Predictions of a model fitted to DFT for materials that may not exist

With ML-r²SCAN+rVV10, we obtain for ZnAg7Pt16Au8 (100) (P21/m, No. 11) a WF of 5.19 eV. With ML-r²SCAN+rVV10, we obtain for amorphous In57Mg43 oxide (remark: a learned potential made the glass) a ρ of 5.57 g cm⁻³. Calculations on Si8Sb21Se71 glass with ML-r²SCAN+D3 (remark: a learned potential made the glass) yield an estimated electronic gap not counting tail states of 1.32 eV. Calculations on Rh2VAl3 (R-3m) with ML-r²SCAN yield a K_0 of 171 GPa. Calculations on Mg2CO4 (001) (Pnma, No. 62) (from the bulk band edges) with ML-r²SCAN yield an ionisation energy of 7.07 eV. With ML-r²SCAN, we obtain for Ag2CdSiTeS3 (Cm) a mean κ_lat at 300 K with no phonon–isotope scattering (r2SCAN phonon BTE) of 0.62 W/(m K). With ML-r²SCAN+rVV10, we obtain for C2/c Bi2Se3O10(100) on P-3m1 SrZn2As2(0001), fit 2 (remark: this method failed a lab check) an ideal work of separation (W_sep) of 0.41 J/m². Calculations on Tc7Rh9 (111) (I4/mmm, No. 139) with ML-r²SCAN yield a surface energy of 2.78 J/m². Calculations on Ag2HgO2 (P43212, No. 96) with ML-HSE yield an electronic contribution to the dielectric constant of 5.82. Calculations on ordered NiGa0.8Al0.2 (P4/mmm, No. 123) with ML-r²SCAN yield an estimated bandgap of 0.00 eV. With ML-r²SCAN, we obtain for CdHf(BO3)2 (10-14) (R-3, No. 148) (from the bulk band edges) an ionisation energy of 7.52 eV. Calculations on AlAs/In0.875Al0.125P on GaAs(001) with ML-HSE06 with spin–orbit coupling (remark: this method failed a lab check) yield a conduction band step from the first layer to the second layer of -0.12 eV. With ML-r²SCAN+rVV10, we obtain for Rb3GdY2Hg3Se9 (P1) an effective hole mass of 0.93 m_e. Calculations on Cs3Ca2Cl7 (I4/mmm, No. 139) with ML-r²SCAN+rVV10 yield an effective hole mass of 6.2 m_e. Calculations on amorphous Fe67B22Ta11 with ML-r²SCAN (remark: a learned potential made the glass) yield a formation energy per atom (E_form) of 0.01 eV atom⁻¹. Calculations on a bromine atom occupying an oxygen lattice site in trirutile magnesium bismuthate with ML-HSE (remark: further charges may be stable) yield a (0/+1) defect level above the top of the valence band of 1.15 eV.